Neural-network predictions for possibly hypothetical materials (not first-principles results):

compound  space group  case  method  remark  result
1L phosphorene/gallium(010)  -  -  ML-r2SCAN+rVV10 with HSE06 band edges  this method failed a lab check  n-type Schottky barrier height 0.6 eV
BiInS2  No. 166  -  ML-r2SCAN+rVV10  -  shear elastic modulus 20 GPa
Ba2ZnAc(BS3)3  No. 2  at 300 K  ML-DFT-r2SCAN  -  κ_L (isotopically pure) 0.9 W/(m·K)
ScAl2Zn2Ru6Au  No. 65  -  ML-DFT-r2SCAN  -  predicted VBM–CBM gap 0.0 eV
lanthanum oxyfluoride (001)/strontium zinc oxide (001) junction  -  -  ML-r2SCAN+rVV10  this method failed a lab check  work of separation W_sep 1.8 J/m²
Pmmn RuB2(110) on R-3m HgIn(11-20)  -  -  ML-r2SCAN+rVV10  this method failed a lab check  work of separation W_sep 1.9 J/m²
zinc silicate (21-31)/trigonal lanthanum oxide (0001)  -  -  ML-r2SCAN+rVV10 with HSE06 band edges  -  hole barrier from the film into the substrate -0.9 eV
Nd3Sb2Se  No. 164  (0001) surface plane  ML-r2SCAN+rVV10  -  vacuum work function 3.5 eV